ML-DFT-r2SCAN predicts that In6Fe6Zn (space group Immm, #71) (remark: without LO-TO splitting) has a highest phonon wavenumber at q = 0 (without LO–TO splitting) of 257 cm⁻¹. ML-r2SCAN+rVV10 gives the (11-20) surface of metallic lithium (Li) (space group R-3m, #166) a work function Φ of 3.13 eV. ML-PBE0 predicts that Ba5Ac8Ti2Zn4GeO27 (space group I4/m) has a high-frequency dielectric constant ε∞ of 4.22. ML-HSE06 + spin-orbit coupling predicts that an Al0.75In0.25As/Al0.125Ga0.875As0.0625Sb0.9375 heterostructure on InP(001) (remark: this method failed a lab check) has a valence band offset Ev(In0.25Al0.75As) − Ev(Al0.125Ga0.875As0.0625Sb0.9375) of -1.10 eV.